A fitted model's guesses for known or invented materials:

1. amorphous Ba16Sb20Se64: ML-r²SCAN (remark: a learned potential made the glass) static k value 20.6